Surrogate-model predictions

Q: What does ML-predicted r2SCAN+rVV10 give for TaN(112̄0) (P6̄m2) on tetragonal TbPO₄(110) (remark: this method failed a lab check: work of separation)?
A: The W_sep is 2.07 J m⁻².

Task: estimate the ML-predicted r2SCAN+rVV10 result for cubic Ni₃Ge(100) on tetragonal BaS₃(001) (remark: this method failed a lab check: work of separation).
Answer: W_sep 2.97 J m⁻²

Q: What does ML-predicted r2SCAN+rVV10 give for P6/mmm BaAg5(10-10) on Fm-3m ZrC(100)?
A: The W_sep is 1.45 J m⁻².

Q: What does ML-predicted r2SCAN+rVV10 give for cubic CoSi₂(111) on tetragonal TaO₂(100)?
A: The W_sep is 1.32 J m⁻².

Q: What does ML-predicted r2SCAN+rVV10 give for tetragonal TaO₂(110) on hexagonal TaB₂(101̄2)?
A: The W_sep is 2.1 J m⁻².

Task: estimate the ML-predicted r2SCAN+rVV10 result for cubic YAg(110) on orthorhombic InPO₄(011) (remark: this method failed a lab check: work of separation).
Answer: W_sep 2.51 J m⁻²

Q: What does ML-predicted r2SCAN+rVV10 give for a Zn(0001) coating on Hf-terminated SrHfO₃(101) (orthorhombic perovskite structure) (remark: this method failed a lab check: a work of adhesion's change between two substrates)?
A: The W_sep is 0.83 J m⁻².

Task: estimate the ML-predicted r2SCAN+rVV10 result for orthorhombic PtSi(011) on cubic PaIr₃(111).
Answer: W_sep 3.43 J m⁻²

Task: estimate the ML-predicted r2SCAN+rVV10 result for Pnma TlAgTe(001) on I41/a SrAu2O4(110).
Answer: W_sep 1.48 J m⁻²

Task: estimate the ML-predicted r2SCAN+rVV10 result for P6/mmm YSi2(10-10) on Fm-3m NaCl(100) (remark: this method failed a lab check: work of separation).
Answer: W_sep 0.3 J m⁻²

Task: estimate the ML-predicted r2SCAN+rVV10 result for La(001) on Mo2B(101) (CuAl2 structure) (remark: this method has passed no lab check, and failed one on pairs that react).
Answer: W_sep 3.23 J m⁻²

Task: estimate the ML-predicted r2SCAN+rVV10 result for cubic YZn(100) on tetragonal CuMnAs(001).
Answer: W_sep 3.15 J m⁻²

Q: What does ML-predicted r2SCAN+rVV10 give for cubic TaN(100) on hexagonal Ti₃SiC₂(0001)?
A: The W_sep is 3.81 J m⁻².

Task: estimate the ML-predicted r2SCAN+rVV10 result for cubic ScSe(100) on cubic MgSe(100) (remark: this method failed a lab check: work of separation).
Answer: W_sep 1.08 J m⁻²

Task: estimate the ML-predicted r2SCAN+rVV10 result for trigonal TiTe₂(0001) on orthorhombic BaB₂Se₆(001) (remark: this method failed a lab check: work of separation).
Answer: W_sep 0.25 J m⁻²

Q: What does ML-predicted r2SCAN+rVV10 give for hexagonal ScB₂(112̄0) on cubic YB₁₂(100)?
A: The W_sep is 4.54 J m⁻².

Q: What does ML-predicted r2SCAN+rVV10 give for Pm-3m NdB6(111) on Fm-3m Au(111)?
A: The W_sep is 1.92 J m⁻².

Q: What does ML-predicted r2SCAN+rVV10 give for cubic Ir(100) on cubic Cu₃TaS₄(100) (remark: this method failed a lab check: work of separation)?
A: The W_sep is 1.92 J m⁻².

Task: estimate the ML-predicted r2SCAN+rVV10 result for I41/amd ScPO4(110) on Fddd RuGa2(010).
Answer: W_sep 0.48 J m⁻²

Task: estimate the ML-predicted r2SCAN+rVV10 result for I41md TaP(101) on Fm-3m Al(111).
Answer: W_sep 2.4 J m⁻²

Q: What does ML-predicted r2SCAN+rVV10 give for orthorhombic BiTi₈O₇(010) on rhombohedral Bi₃Se₄(0001)?
A: The W_sep is 0.72 J m⁻².

Q: What does ML-predicted r2SCAN+rVV10 give for tetragonal TiAl(001) on monoclinic Ca₃WO₆(001) (remark: this method failed a lab check: work of separation)?
A: The W_sep is 2.69 J m⁻².

Task: estimate the ML-predicted r2SCAN+rVV10 result for trigonal Ti₆O(0001) on hexagonal TaB₂(0001).
Answer: W_sep 7.94 J m⁻²

Q: What does ML-predicted r2SCAN+rVV10 give for hexagonal Co(101̄0) on cubic NiSi₂(110)?
A: The W_sep is 3.59 J m⁻².